# Neural-network predictions for real and hypothetical materials (not simulated directly)

ML-r2SCAN+rVV10 gives amorphous Ge33Te46Se21 (remark: a learned potential made the glass) a density of 5.1 g cm⁻³. ML-r2SCAN+rVV10 gives non-crystalline Si-Y-Al-O-N (cation ratio Si:Y:Al = 57:33:10, N/(N+O) = 0.47) (remark: a learned potential made the glass) a density of 3.8 g cm⁻³. ML-r2SCAN+rVV10 predicts that non-crystalline Ge–Si–Te (32 at.% Ge, 37 at.% Si and 31 at.% Te) (remark: a learned potential made the glass) has a density of 4.5 g cm⁻³. ML-r2SCAN+rVV10 gives non-crystalline BSiGeO<sub>x</sub> (B:Si:Ge = 50:42:8) (remark: a learned potential made the glass) a density of 2.2 g cm⁻³. ML-r2SCAN+rVV10 gives non-crystalline Sn–Ge–Te (79 at.% Sn, 17 at.% Ge and 4 at.% Te) (remark: a learned potential made the glass) a density of 5.9 g cm⁻³. ML-r2SCAN+rVV10 gives amorphous Te60Mg30B10 oxynitride with 54% N (remark: a learned potential made the glass) a density of 4.6 g cm⁻³. ML-r2SCAN+rVV10 predicts that amorphous Fe38Al26P24B12 oxide (remark: a learned potential made the glass) has a density of 3.3 g cm⁻³. ML-DFT-r2SCAN gives a-Au–Co–P (61 at.% Au, 23 at.% Co and 16 at.% P) (remark: a learned potential made the glass) a density of 13.7 g cm⁻³. ML-r2SCAN+rVV10 predicts that non-crystalline Sb–Te–Se (26 at.% Sb, 14 at.% Te and 60 at.% Se) (remark: a learned potential made the glass) has a density of 5.2 g cm⁻³. ML-r2SCAN+rVV10 predicts that non-crystalline In–Si–As–Sb (18 at.% In, 52 at.% Si, 17 at.% As and 13 at.% Sb) (remark: a learned potential made the glass) has a density of 4.7 g cm⁻³. ML-r2SCAN+rVV10 gives non-crystalline Y–Te (34 at.% Y and 66 at.% Te) (remark: a learned potential made the glass) a density of 5.4 g cm⁻³. ML-r2SCAN+rVV10 predicts that non-crystalline Si–Te–Se (14 at.% Si, 22 at.% Te and 64 at.% Se) (remark: a learned potential made the glass) has a density of 4.3 g cm⁻³. ML-r2SCAN+rVV10 predicts that amorphous Sn7Se66S27 (remark: a learned potential made the glass) has a density of 3.8 g cm⁻³. ML-r2SCAN+rVV10 gives non-crystalline Zr-Si-O-N (cation ratio Zr:Si = 70:30, N/(N+O) = 0.12) (remark: a learned potential made the glass) a density of 4.6 g cm⁻³. ML-DFT-r2SCAN predicts that a-Cu–Ta–B (70 at.% Cu, 17 at.% Ta and 13 at.% B) (remark: a learned potential made the glass) has a density of 10.5 g cm⁻³. ML-r2SCAN+rVV10 predicts that non-crystalline tantalum bismuth oxide (Bi/(Ta+Bi) = 0.13) (remark: a learned potential made the glass) has a density of 7.7 g cm⁻³.